the cesium rhodium sulfide CsRhS3 (No. 150) was studied in ML-r2SCAN+rVV10, where its vibrational free energy (600 K) equals -143 meV/atom.
Within ML-DFT-r2SCAN, the bismuth zinc oxide BiZn6O8 (No. 225) is found to have a vibrational free energy (600 K) of -93 meV/atom.
Ba5TeSe4 (No. 71) was studied in ML-r2SCAN+rVV10, where its vibrational free energy (600 K) equals -240 meV/atom.
Within ML-r2SCAN+U, MgZr4P6S24 (No. 148) is found to have a vibrational free energy (600 K) of -102 meV/atom.